Example 2.3. HoScS₃ has an ML-estimated band gap of 2.6 eV.
Cu₆AsS₅Br; ML-estimated band-gap energy; 1.48 eV
KMg0.8Ni0.2H3 | ML-estimated band gap E_g | 3.32 electronvolts
# ML-estimated band gap of Ba₂ZnMoS₆: 2.25 eV